A fitted model's guesses for real and hypothetical materials.

According to ML-DFT (r2SCAN), Hf7Na8N12 (space group No. 12) has an incompressibility of 112 GPa.
At the ML-DFT (r2SCAN) level, Pd5Cd2Mg2SrO15 (space group No. 20) shows an incompressibility of 140 GPa.
At the ML-DFT (r2SCAN) level, BaZnAs2O5 (space group C2/c) shows an incompressibility of 38.1 GPa.
At the ML-DFT (PBEsol) level, ZnIr5Ta (space group No. 123) shows an incompressibility of 295 GPa.
At the ML-DFT (r2SCAN) level, PtNiHf4 (space group No. 97) shows an incompressibility of 150 GPa.
At the ML-DFT (r2SCAN) level, Pd6Sn7U6Ca2 (space group No. 12) shows an incompressibility of 80 GPa.
At the ML-DFT (r2SCAN) level, Mg2S2Br3 (space group No. 2) shows an incompressibility of 12.9 GPa.
At the ML-DFT (r2SCAN) level, Ti6Ir16Si7 (space group Fm-3m) shows an incompressibility of 262 GPa.
At the ML-DFT (r2SCAN) level, TiScCuBSe2 (space group No. 156) shows an incompressibility of 105 GPa.
According to ML-DFT (r2SCAN), Ca3SiO4F2 (space group No. 14) has an incompressibility of 86 GPa.
At the ML-DFT (r2SCAN) level, Au7Pd21Ni9Ga3 (space group No. 123) shows an incompressibility of 176 GPa.
According to ML-DFT (r2SCAN), Sr2NiP2 (space group C2/m) has an incompressibility of 61 GPa.
At the ML-DFT (r2SCAN) level, C11H9F3N2O3 (space group No. 2) shows an incompressibility of 12.7 GPa.
According to ML-DFT (r2SCAN), PtTcMnMg (space group No. 216) has an incompressibility of 157 GPa.
At the ML-DFT (r2SCAN) level, La2ScYO6 (space group No. 31) shows an incompressibility of 148 GPa.
According to ML-DFT (r2SCAN), WY2N4 (space group No. 227) has an incompressibility of 185 GPa.
According to ML-DFT (r2SCAN), SnCa4O6 (space group No. 167) has an incompressibility of 108 GPa.
According to ML-DFT (r2SCAN), Zn9Ir2Ca (space group No. 141) has an incompressibility of 108 GPa.
At the ML-DFT (r2SCAN) level, ZnTeO4 (space group No. 83) shows an incompressibility of 82 GPa.
At the ML-r2SCAN+rVV10 level, Ca2CdZn2Se5 (space group I-4m2) shows an incompressibility of 48.0 GPa.
At the ML-DFT (PBEsol) level, TiMg3N (space group No. 221) shows an incompressibility of 80 GPa.
At the ML-DFT (r2SCAN) level, AgIr2ReY4CaH24 (space group No. 156) shows an incompressibility of 66 GPa.
According to ML-r2SCAN+D4, Ca5Pb15S16O4 (space group Pmm2) has an incompressibility of 52 GPa.
At the ML-DFT (PBEsol) level, TaTi2Mn3N6 (space group P3m1) shows an incompressibility of 259 GPa.
According to ML-r2SCAN+rVV10, O9H13CuIN9S3 (space group No. 2) has an incompressibility of 21.5 GPa.
At the ML-DFT (LDA) level, Sc4Zn16AgGe3 (space group P4mm) shows an incompressibility of 104 GPa.
According to ML-DFT (r2SCAN), MgYSe3 (space group No. 62) has an incompressibility of 62 GPa.
According to ML-DFT (r2SCAN), Ca3MgO4 (space group Pmmm) has an incompressibility of 124 GPa.
According to ML-DFT (r2SCAN), Mn2CoZn (space group Immm) has an incompressibility of 114 GPa.
At the ML-DFT (r2SCAN) level, Lu2Cr3O12 (space group Pba2) shows an incompressibility of 46.2 GPa.
At the ML-r2SCAN+D4 level, Sr3As4S9 (space group No. 33) shows an incompressibility of 29.7 GPa.
According to ML-DFT (r2SCAN), Y2RhCu (space group P21/m) has an incompressibility of 85 GPa.